Q: What does ML-r2SCAN+rVV10 give for cubic barium oxide (100) on top of trigonal silver subfluoride (10-10) (remark: this method failed a lab check)?
A: The work of separation is 1.07 J/m².